Estimated by a model fitted to DFT

Calculations on Pm-3m TmTl(110) on Fd-3m Gd2Sn2O7(110) with ML-estimated r2SCAN+rVV10 (remark: this method failed a lab check: work of separation) yield a work of interfacial separation of 2.27 J m⁻². Calculations on a CsCl-type LiTl (110)/monoclinic TaAs2 (20-1) stack with ML-estimated r2SCAN+rVV10 yield a work of interfacial separation of 1.51 J m⁻². With ML-estimated r2SCAN+rVV10, we obtain for an orthorhombic V2MoO8 (010)/α-Li3N (10-10) stack a work of interfacial separation of 2.43 J m⁻². With ML-estimated r2SCAN+rVV10, we obtain for a cubic DyH2 (111)/orthorhombic FeP2 (010) stack (remark: this method failed a lab check: work of separation) a work of interfacial separation of 2.03 J m⁻². Calculations on a bcc W (110)/D0a TaNi3 (100) stack with ML-estimated r2SCAN+rVV10 yield a work of interfacial separation of 5.27 J m⁻². Calculations on P-3m1 CaMg2N2(0001) on P-62m CaAgAs(10-10) with ML-estimated r2SCAN+rVV10 yield a work of interfacial separation of 1.15 J m⁻². With ML-estimated r2SCAN+rVV10, we obtain for a cubic Ba3SnO (100)/tetragonal CaO2 (001) stack (remark: this method failed a lab check: work of separation) a work of interfacial separation of 2.61 J m⁻². With ML-estimated r2SCAN+rVV10, we obtain for a rutile RuO2 (100)/cubic C (100) stack (remark: this method failed a lab check: work of separation) a work of interfacial separation of 5.27 J m⁻². With ML-estimated r2SCAN+rVV10, we obtain for a hexagonal Zn (0001)/tetragonal Zr2Si (001) stack a work of interfacial separation of 3.02 J m⁻². With ML-estimated r2SCAN+rVV10, we obtain for a Td-WTe2 (001)/orthorhombic AlGaN2 (010) [wurtzite (10-10)] stack (remark: this method failed a lab check: work of separation) a work of interfacial separation of 0.44 J m⁻². With ML-estimated r2SCAN+rVV10, we obtain for a cubic HfRu (100)/Chevrel-phase Mo3Te4 (10-11) stack a work of interfacial separation of 2.61 J m⁻². With ML-estimated r2SCAN+rVV10, we obtain for P63/mmc PtSb(10-11) on C2/m Y2Si2O7(110) (remark: this method failed a lab check: work of separation) a work of interfacial separation of 0.81 J m⁻². With ML-estimated r2SCAN+rVV10, we obtain for a CsCl-type TmTl (111)/hexagonal FeSn (10-10) stack a work of interfacial separation of 2.47 J m⁻². Calculations on a tetragonal TiAl3 (001)/fcc Rh (111) stack with ML-estimated r2SCAN+rVV10 yield a work of interfacial separation of 5.19 J m⁻². Calculations on a cubic KHgF3 (100)/ferroelectric orthorhombic ZrO2 (100) stack with ML-estimated r2SCAN+rVV10 yield a work of interfacial separation of 1.76 J m⁻². Calculations on a cubic CdS (110)/orthorhombic BiInO3 (100) stack with ML-estimated r2SCAN+rVV10 yield a work of interfacial separation of 0.97 J m⁻². With ML-estimated r2SCAN+rVV10, we obtain for a cubic CoAl (110)/cubic ScAl3 (111) stack a work of interfacial separation of 3.26 J m⁻². Calculations on Pm-3m YZn(110) on Pnma Ru2Si(010) with ML-estimated r2SCAN+rVV10 yield a work of interfacial separation of 3.53 J m⁻². With ML-estimated r2SCAN+rVV10, we obtain for In (101) on top of Si-terminated X1 oxyorthosilicate-type La2SiO5 (010) (remark: this method failed a lab check: a work of adhesion's change between two substrates) a work of separation (WoS) of 0.48 J m⁻². With ML-estimated r2SCAN+rVV10, we obtain for a CsCl-type PrHg (110)/tetragonal Cu2S (100) stack (remark: this method failed a lab check: work of separation) a work of interfacial separation of 1.8 J m⁻². Calculations on a fluorite-type PtIn2 (110)/orthorhombic YF3 (010) stack with ML-estimated r2SCAN+rVV10 (remark: this method failed a lab check: work of separation) yield a work of interfacial separation of 0.33 J m⁻². With ML-estimated r2SCAN+rVV10, we obtain for a cubic TaN (100)/orthorhombic CaTiO3 (001) stack (remark: this method failed a lab check: work of separation) a work of interfacial separation of 1.82 J m⁻². Calculations on a bcc Na (100)/cubic MgAu (111) stack with ML-estimated r2SCAN+rVV10 yield a work of interfacial separation of 1.41 J m⁻². With ML-estimated r2SCAN+rVV10, we obtain for a cubic Ir (110)/orthorhombic NiGe (001) stack a work of interfacial separation of 3.95 J m⁻². Calculations on Pm-3m ThTe(111) on P6/mmm ZrB2(0001) with ML-estimated r2SCAN+rVV10 yield a work of interfacial separation of 4.02 J m⁻². Calculations on a tetragonal V5Si3 (100)/β-TeO3 (10-11) stack with ML-estimated r2SCAN+rVV10 (remark: this method failed a lab check: work of separation) yield a work of interfacial separation of 7 J m⁻². With ML-estimated r2SCAN+rVV10, we obtain for I41/amd Sn(110) on I-42d AgInSe2(110) (remark: this method failed a lab check: work of separation) a work of interfacial separation of 0.62 J m⁻². With ML-estimated r2SCAN+rVV10, we obtain for a cubic LaSn3 (111)/cubic SrTe (100) stack (remark: this method failed a lab check: work of separation) a work of interfacial separation of 0.52 J m⁻². With ML-estimated r2SCAN+rVV10, we obtain for Fm-3m Co(110) on F-43m BAs(110) (remark: this method failed a lab check: work of separation) a work of interfacial separation of 3.26 J m⁻². Calculations on a tetragonal CuAu (101)/orthorhombic P (010) stack with ML-estimated r2SCAN+rVV10 (remark: this method failed a lab check: work of separation) yield a work of interfacial separation of 1.12 J m⁻². Calculations on an orthorhombic ScSi (010)/orthorhombic BaTiO3 (010) stack with ML-estimated r2SCAN+rVV10 (remark: this method failed a lab check: work of separation) yield a work of interfacial separation of 1.49 J m⁻². Calculations on a cubic HfN (100)/cubic BaTe (100) stack with ML-estimated r2SCAN+rVV10 (remark: this method failed a lab check: work of separation) yield a work of interfacial separation of 0.72 J m⁻².